Approximate values from a learned model for known or invented materials (not first-principles results).

Crystal	Functional	Interface energy [J/m²]
ScRh/In2AsP(001) interface	ML-r2SCAN meta-GGA	0.21
NiP/ZnO(000-1) interface	ML-r2SCAN meta-GGA	1.16
Ti2Ga3/AlGaN2(000-1) interface	ML-r2SCAN meta-GGA	0.52
PdTe2 on ZnO(0001)	ML-r2SCAN meta-GGA	1.09
CoAl on BAs(001)	ML-r2SCAN meta-GGA	1.51
Ti2N/CdSe(0001) interface	ML-r2SCAN meta-GGA	0.19
PdIn on InAlP2(110)	ML-r2SCAN meta-GGA	0.80
Sc5Pb3/ZnS(001) interface	ML-r2SCAN meta-GGA	-1.20
HfSi/InAlP2(110) interface	ML-r2SCAN meta-GGA	0.80
ZrZn2/3C-SiC(110) interface	ML-r2SCAN meta-GGA	1.76
Zr2Ni/InAlAs2(001) interface	ML-r2SCAN meta-GGA	-0.39
V3Ge/BeTe(110) interface	ML-r2SCAN meta-GGA	1.25
NiAs/c-BN(001) interface	ML-r2SCAN meta-GGA	4.63
Li/3C-SiC(100) interface	ML-r2SCAN meta-GGA	1.20
ZrIr2/Ge(100) interface	ML-r2SCAN meta-GGA	0.69
PtSi/4H-SiC(0001) interface	ML-r2SCAN meta-GGA	1.35
NbNi3/Si(110) interface, with segregated Be	ML-r2SCAN meta-GGA	0.08
TiSi2/AlAs(110) interface	ML-r2SCAN meta-GGA	1.39
Ca/AlGaN2(000-1) interface	ML-r2SCAN meta-GGA	-0.05
Ca2In/Si(110) interface, with segregated As	ML-r2SCAN meta-GGA	-0.17
Ca5Ge3/AlGaN2(000-1) interface	ML-r2SCAN meta-GGA	1.18
Ta2Co/AlGaN2(0001) interface	ML-r2SCAN meta-GGA	1.03
ScNi2Ga/diamond(100) interface	ML-r2SCAN meta-GGA	3.46
Nb3Os/SiGe(100) interface	ML-r2SCAN meta-GGA	0.54